Estimated by a model fitted to DFT

| crystal | system | method | binding energy (attraction positive) for v_C(-2) + Na_i(+1) → v_C–Na_i(-1) [eV] |
|---|---|---|---|
| cubic diamond (C) | missing C atom next to a Na atom at an interstitial site | estimated HSE06 | 6.62 |